A fitted model's guesses for materials that may not exist

β-Ga1.75In0.25O3/β-AlGaO3 on β-Al0.75Ga1.25O3(001)
functional: an ML model of a dielectric-dependent hybrid with spin–orbit coupling
remark: this method failed a lab check
ΔE_c (β-AlGaO3 relative to β-In0.25Ga1.75O3): 1.2 eV

BiSc0.5Al0.5O3/AgNbO3 on SrSn0.75Ti0.25O3(001)
functional: an ML model of a dielectric-dependent hybrid with spin–orbit coupling
remark: this method failed a lab check
ΔE_c (AgNbO3 relative to BiAl0.5Sc0.5O3): -0.8 eV